NaGdSi2N4 (I-4), Na migration by the vacancy mechanism, charge: 2, path: the easiest by ML-r2SCAN on a learned potential's paths -> migration barrier 0.87 eV
CaGa2I8 (C2/m) by ML-r2SCAN+rVV10 -> effective mass of holes 2.05 m_0